A fitted model's guesses for possibly hypothetical materials (not simulated directly):

Within ML-DFT-r2SCAN, Fe$_{6}$AuSb$_{2}$ [No. 189] is found to have a plasma frequency of 3.79 eV.
lithium magnesium nitride [No. 123] was studied in ML-r2SCAN+rVV10, where its formation energy equals -0.68 eV/atom.
Within ML-DFT-r2SCAN, KCu$_{3}$Se$_{2}$ [No. 12] is found to have a mean electron effective mass of 0.200 m_e.
Y$_{6}$Zn$_{4}$Sn$_{3}$Pd$_{3}$Rh$_{2}$ [No. 123] was studied in ML-DFT-HSE06, where its predicted band gap equals 0.00 eV.
Within an ML model of a dielectric-dependent hybrid + SOC, the junction between Sr$_{0.5}$Sn$_{0.5}$TiO$_{3}$ and CaTiO$_{3}$ grown on PbSnO$_{3}$(001) (remark: this method failed a lab check) is found to have an electron barrier from the first layer into the second of 0.01 eV.
The (113) face of KCeSe$_{4}$ [No. 125] was studied in ML-DFT-r2SCAN, where its surface energy equals 0.37 J/m2.
Ho on Ca's site in CaGa2Se4 [Fddd] (in the growth that favours it most) was studied in ML-r2SCAN with HSE06 band edges (remark: further charges may be stable), where its formation energy with Fermi level in mid gap equals 0.47 eV.
As2O5 [Cm] was studied in ML-DFT-r2SCAN, where its mean electron effective mass equals 0.42 m_e.